Cu6Ga3Mn5As2 (space group R-3m) by ML-DFT-r2SCAN -> cohesive energy 3.50 eV/atom
AgPd14CsAsS2 (space group P3) by ML-DFT-r2SCAN -> cohesive energy 3.88 eV/atom
NbTeMnSi9 (space group R3m) by ML-DFT-r2SCAN -> cohesive energy 4.46 eV/atom
Y12ZnCd9Co2Ni12 (space group P63/m) by ML-DFT-r2SCAN -> cohesive energy 3.80 eV/atom
CaMgAu2Zn2 (space group P-3m1) by ML-DFT-r2SCAN -> cohesive energy 2.83 eV/atom
Sn2Lu2O7 (space group Pnma) by ML-DFT-r2SCAN -> cohesive energy 5.96 eV/atom
Li4O3 (space group Pnma) by ML-DFT-r2SCAN -> cohesive energy 3.78 eV/atom
C16H6CoN10 (space group P2_1/c) by ML-r2SCAN+rVV10 -> cohesive energy 5.51 eV/atom
Co6SiGe4P4 (space group C2/m) by ML-DFT-r2SCAN -> cohesive energy 4.46 eV/atom
WTaTi3 (space group C2/m) by ML-DFT-r2SCAN -> cohesive energy 6.03 eV/atom
Zn2HfY (space group Cmcm) by ML-r2SCAN+rVV10 -> cohesive energy 3.85 eV/atom
Mo2ScAs2C2 (space group P6_3/mmc) by ML-DFT-r2SCAN -> cohesive energy 5.54 eV/atom